Surrogate-model predictions

crystal & theory & ideal work of separation [J m⁻²] \\
\hline
body-centered cubic V (110)/trigonal Ni2In3 (10-10) & estimated r2SCAN+rVV10 & 3.6 \\
hexagonal Sr (0001)/hexagonal Hf (0001) & estimated r2SCAN+rVV10 & 1.8 \\